Predictions of a model fitted to DFT (not first-principles results)

Task: estimate the ML-r²SCAN with HSE06 band edges result for a TiSb contact to 3C-SiC(100) (remark: this method failed a lab check).
Answer: n-type Schottky barrier height 0.24 eV

Q: What does an ML model of a dielectric-dependent hybrid + SOC give for La0.5Bi0.5Al0.25Sc0.75O3/KTaO3 on LaGa0.5Sc0.5O3(001) (remark: this method failed a lab check)?
A: The VBO (La0.5Bi0.5Al0.25Sc0.75O3 − KTaO3) is 0.99 eV.

Q: What does ML-r²SCAN+U+rVV10 give for trigonal Fr2PuCl6 (P-3m1)?
A: The electron band mass is 22.8 m0.

Q: What does ML-HSE06 hybrid DFT give for GaTi4SbO12 (P21212)?
A: The ΔE_f is -2.67 eV per atom.

Task: estimate the ML-r2SCAN meta-GGA result for amorphous S77B23 oxide (remark: a learned potential made the glass).
Answer: static dielectric constant 5.41

Q: What does ML-r2SCAN meta-GGA give for monoclinic Pt3Au2Zn4 (C2/m)?
A: The unscreened plasma frequency is 6.55 eV.

Q: What does ML-r2SCAN meta-GGA give for hexagonal Rh2AgCuSb2 (P-6m2)?
A: The Drude plasma frequency calculated with r2SCAN is 4.99 eV.

Q: What does ML-r2SCAN meta-GGA give for tetragonal Ce2Ti4Rh3AuC3 (I4/mmm)?
A: The predicted E_g is 0.00 eV.